Surrogate-model predictions

P21/m MoTe2(001) on R-3m GaGeTe(0001)
functional: ML-r2SCAN+rVV10
remark: this method failed a lab check: work of separation
separation work: 0.25 J m-2